{"formula": "Ba2HgMoO6", "sg": "Fm-3m", "case": "(331) surface", "xc": "an ML model of the study of adsorption in HSE06+D4 (starting from r2SCAN+rVV10's structures)", "ΔE_ads(CO) at the HSE06-D4 level [eV]": -0.83}
{"formula": "rhombohedral Na₂Ir₂Co", "sg": "R3̄m", "case": "(0001)-oriented surface", "xc": "ML-DFT-r2SCAN", "r²SCAN adsorption energy of NH₂ [eV]": -0.40}
{"formula": "tetragonal TaAs₂", "sg": "I4/mmm", "case": "(110)-oriented surface", "xc": "ML-DFT-r2SCAN", "r²SCAN adsorption energy of CO [eV]": -1.26}
{"formula": "tetragonal ScTiSi", "sg": "P4/nmm", "case": "(001)-oriented surface", "xc": "ML-RPBE", "ΔE_H (RPBE) [eV]": -0.07}
{"formula": "InGaSe3", "sg": "P61", "case": "(11-20) surface", "xc": "an ML model of the study of adsorption in HSE06+D4 (starting from r2SCAN+rVV10's structures)", "ΔE_ads(CO) at the HSE06-D4 level [eV]": -0.46}
{"formula": "cubic YS", "sg": "Fm3̄m", "case": "(100)-oriented surface", "xc": "ML-RPBE", "ΔE_N (RPBE) [eV]": 0.84}
{"formula": "monoclinic PbBi₁₅Ga₈Se₃₂", "sg": "Cm", "case": "(001)-oriented surface", "xc": "ML-RPBE", "ΔE_O (RPBE) [eV]": 0.93}
{"formula": "orthorhombic Ta₆Mo₅Pt", "sg": "Immm", "case": "(001)-oriented surface", "xc": "an ML model of the study of adsorption in HSE06 (starting from r2SCAN's structures)", "HSE06-calculated hydrogen adsorption energy ΔE_H [eV]": -1.07}
{"formula": "monoclinic Ti₂Ga₂C₃", "sg": "C2/m", "case": "(311̄)-oriented surface", "xc": "an ML model of the study of adsorption in HSE06 (starting from r2SCAN's structures)", "HSE06-calculated chlorine adsorption energy ΔE_Cl [eV]": -1.40}
{"formula": "monoclinic C₆H₄N₄O₃Zn", "sg": "P2₁/c", "case": "(011)-oriented surface", "xc": "ML-BEEF-vdW, on RPBE's structures", "O adsorption energy (BEEF-vdW) [eV]": 2.43}
{"formula": "tetragonal Sr₃Si₂", "sg": "P4₃2₁2", "case": "(101)-oriented surface", "xc": "an ML model of the study of adsorption in HSE06+D4 (starting from r2SCAN's structures)", "E_ads(O) from HSE06+D4 [eV]": -2.33}
{"formula": "tetragonal NiAg", "sg": "P4/mmm", "case": "(101)-oriented surface", "xc": "ML-DFT-r2SCAN", "r²SCAN adsorption energy of NH₂ [eV]": -0.23}
{"formula": "Ca2NiC2", "sg": "C2/c", "case": "(100) surface", "xc": "ML-DFT-r2SCAN", "r²SCAN adsorption energy of NH₃ [eV]": -0.86}
{"formula": "rhombohedral Li₂F₂Sn", "sg": "R3̄m", "case": "(0001)-oriented surface", "xc": "an ML model of the study of adsorption in HSE06 (starting from r2SCAN+rVV10's structures)", "HSE06-calculated oxygen adsorption energy ΔE_O [eV]": 0.88}
{"formula": "theta-Cr₇Al₄₅", "case": "(311̄)-oriented surface", "xc": "ML-RPBE", "RPBE-calculated adsorption energy E_ads for CH₃ [eV]": 0.43}
{"formula": "tetragonal UAu₄", "sg": "I4/m", "case": "(301)-oriented surface", "xc": "ML-RPBE", "RPBE-calculated adsorption energy E_ads for OH [eV]": -0.98}